Machine-learning estimates, not calculations

With ML-predicted r2SCAN, we obtain for Cl_As–V_As pair in the +1 charge state in zinc-blende AlAs a migration barrier of 2.58 eV.

Calculations on one Mo atom in place of a host Ce atom next to Nb substituting for Ce in ceria (CeO2) with ML-estimated HSE06 (remark: shallow levels aren't counted) yield a transition level above valence band (+2/+1) of 2.73 eV.

With ML-predicted HSE06, we obtain for the Fe_i defect adjacent to the Sn-on-Hf substitution in monoclinic HfO2 (P21/c) (remark: shallow levels aren't counted) a thermodynamic +1/0 level above the valence band of 3.57 eV.

With ML-HSE06, we obtain for the O interstitial paired with Sr on the Al sublattice at nearest-neighbour distance in α-Al2O3 a pair binding energy (Sr_Al(-1) + O_i(-2) → Sr_Al–O_i(-3)) of -0.03 eV.